Learned estimates of DFT results for known or invented materials (not simulated directly)

crystal & symmetry & system & functional & remark & result \\
\hline
ordered In$_{1.5}$Al$_{0.5}$S$_{3}$ & I4$_{1}$/amd, tetragonal & zinc atom occupying an indium lattice site (Zn$_\text{In}$) & an ML model of the study of a defect (r2SCAN, against HSE06's band edges) & further charges may be stable & defect's formation energy in mid-gap, under the growth that favours it 0.9 eV \\
Hf$_{2}$Ni contact on c-BN(001) & - & - & ML-r2SCAN meta-GGA & - & interface energy 2.5 J/m² \\
Si$_{0.6875}$Ge$_{0.3125}$/Si$_{0.875}$Sn$_{0.125}$ interface grown on Si$_{0.25}$Ge$_{0.75}$(001) & - & - & ML-HSE06 + SOC & this method failed a lab check & hole barrier from the first layer into the second 0.0 eV \\
Zn$_{3}$YAlSe$_{6}$ & R3, rhombohedral & magnesium atom occupying an yttrium lattice site (Mg$_\text{Y}$) & ML-r2SCAN with HSE06 band edges & further charges may be stable & transition level above valence band (0/-1) 0.5 eV \\
K9Ni2H15Pt & P21/m & Sr on K's site & ML-HSE06 hybrid DFT & further charges may be stable & transition level above valence band (0/-1) 3.2 eV \\
PdSO$_{4}$ & C2/c, monoclinic & - & ML-r2SCAN meta-GGA & - & mean electron mass 5 m_e \\
CoGa$_{3}$ contact on AlSb(001) & - & - & ML-r2SCAN with HSE06 band edges & this method failed a lab check & electron barrier 1.0 eV \\
Ba6ZrO8 & Fm-3m & Y on Ba's site, in the growth that favours it most & ML-r2SCAN with HSE06 band edges & further charges may be stable & formation energy with Fermi level in mid gap -1.2 eV \\
cubic LiZn(100) contact on monoclinic HgCdO$_{2}$(11$\bar{1}$) & - & - & ML-r2SCAN+rVV10 with HSE06 band edges & this method failed a lab check & electron barrier -0.1 eV \\
LiBaC$_{3}$O$_{3}$N$_{3}$ & P2$_{1}$, monoclinic & - & ML-r2SCAN meta-GGA & - & energy of formation -1.3 eV/atom \\
a-Nb$_{0.87}$Hf$_{0.07}$Ge$_{0.06}$O$_{x}$ & - & - & ML-r2SCAN meta-GGA & a learned potential made the glass & static dielectric constant 22 \\
KLiHgBr$_{4}$ & Imma, orthorhombic & - & ML-r2SCAN+rVV10 & - & hole mass 2.0 m_e \\
rhombohedral AgScO$_{2}$(0001)/cubic AlAs(110) heterojunction & - & - & ML-r2SCAN+rVV10 with HSE06 band edges & - & valence offset (film less substrate) -0.5 eV \\
a-Te$_{0.78}$Sb$_{0.1}$Ni$_{0.09}$Al$_{0.03}$ & - & - & ML-r2SCAN+rVV10 & a learned potential made the glass & density 5.7 g/cm³ \\
ordered CuInSe$_{1.5}$S$_{0.5}$ & C2, monoclinic & - & ML-r2SCAN+rVV10 & - & mean lattice thermal conductivity with one isotope of each element at 300 K by the Boltzmann equation in r2SCAN 6 W/(m K) \\
hexagonal Zr(10$\bar{1}$0) contact on hexagonal WS$_{2}$(0001) & - & - & ML-r2SCAN+rVV10 with HSE06 band edges & this method failed a lab check & electron barrier 0.6 eV \\
Ti & P6$_{3}$/mmc, hexagonal & dilute solid solution of iridium & ML-r2SCAN meta-GGA & - & heat of solution from its element -1.4 eV \\
YV$_{3}$O$_{9}$ & Cm, monoclinic & - & ML-HSEsol & - & energy of formation -2.7 eV/atom \\
Na$_{2}$MgGeS$_{4}$ & Pc, monoclinic & - & ML-r2SCAN+rVV10 & - & estimated band gap 3.3 eV \\
Li$_{2}$Sr$_{3}$HgAs$_{2}$S$_{2}$ & P$\bar{3}$m1, trigonal & neutral sulfur-site vacancy (V$_\text{S}$), in the sulfur-rich limit & ML-r2SCAN meta-GGA & - & defect formation energy 5.2 eV \\
LuBi$_{24}$Ga$_{7}$O$_{48}$ & Cm, monoclinic & - & ML-r2SCAN meta-GGA & - & mean electron mass 0.7 m_e \\
CuInS$_{2}$ & I$\bar{4}$2d, tetragonal & nitrogen atom occupying a sulfur lattice site (N$_\text{S}$), at the allowed chemical potentials that minimize its formation energy & ML-r2SCAN with HSE06 band edges & further charges may be stable & formation energy with Fermi level in mid gap 2.6 eV \\
Fm-3m CdF2(110) on R-3c Al2O3(01-12) & - & - & ML-r2SCAN+rVV10 with HSE06 band edges & - & valence offset (film less substrate) -1.9 eV \\
TiN(001)/GaPO$_{4}$(01$\bar{1}$2) (berlinite structure) interface & - & - & ML-r2SCAN+rVV10 & this method failed a lab check & work of separation 1.2 J/m² \\